Surrogate-model predictions

zinc-blende GaAs (F-43m), complex of antimony on the gallium site and silicon at an arsenic site | surrogate HSE06 | binding energy (positive if they attract) (between neutral defects) 2.27 eV
4H-CSi, defect pair of a vanadium-for-silicon substitution and a tellurium-for-silicon substitution | estimated DFT-HSE06 (remark: shallow levels aren't counted) | charge-state transition level (1+/0) referenced to the VBM 2.55 eV
alpha-GaN, S at a N site next to a Ta_Ga substitution | ML-predicted HSE06 (remark: shallow levels aren't counted) | ε(+3/+2) above the valence band maximum 1.77 eV
HfZrO4 (Pc), nearest-neighbour configuration of a single O vacancy and a single B atom replacing Zr, an ordered alloy | estimated HSE06 | reaction energy gain for B_Zr(0) + v_O(+2) → B_Zr–v_O(+2) 1.41 eV
Si3N4, -2 state of interstitial Se, β-phase | ML-predicted r2SCAN | activation energy for migration 0.19 eV
α-quartz SiO2, Sr_Si-V_O pair | estimated HSE06 | pair binding energy at total charge +2 4.19 eV
rutile SnO2 (P42/mnm), N substituting for O adjacent to substitutional P on the O site | ML-predicted HSE06 | binding energy (positive if they attract) (N_O(0) + P_O(+2) → N_O–P_O(+2)) 2.71 eV
wurtzite ZnO (P63mc), P in place of one Zn atom paired with a S atom occupying an O site | ML-predicted HSE06 | binding energy (positive if they attract) (Fermi level at the valence band's top) -0.24 eV
In2O3, substitutional Ga on the In sublattice diffusing with a In vacancy in charge state -3, bixbyite | surrogate HSE06 | rate-limiting migration barrier 2.14 eV
β-Ga2O3, B atom occupying a Ga site next to a Hf atom occupying a Ga site | ML-predicted HSE06 (remark: shallow levels aren't counted) | +2/+1 level relative to the VBM 0.28 eV
m-HfO2, Ba on Hf's site next to Si on O's site | ML-predicted HSE06 | energy gain upon Ba_Hf(-2) + Si_O(-2) → Ba_Hf–Si_O(-4) -0.59 eV
bulk hexagonal BN, nearest-neighbor pair of substitutional Hf on the B sublattice and Br replacing a N atom | ML-predicted HSE06 | charge-conserving binding energy for Br_N(0) + Hf_B(0) → Br_N–Hf_B(0) 1.67 eV
diamond cubic Si (Fd-3m), I on the Si site paired with an extra, interstitial Na atom | ML-HSE06 | energy lowering upon pairing, I_Si(+2) + Na_i(+1) → I_Si–Na_i(+3) -0.54 eV
InP (F-43m), interstitially diffusing Au carrying total charge +1, zinc-blende | ML-HSE06 | migration barrier 0.66 eV
cubic Y2O3, Be_i defect directly beside the Na_i defect | ML-estimated HSE06 | stabilization energy of the pair in Be_i(0) + Na_i(+1) → Be_i–Na_i(+1) 0.19 eV
GeO2, interstitially diffusing Mn carrying total charge +3, rutile | estimated r2SCAN | energy barrier for diffusion (excluding formation) 0.94 eV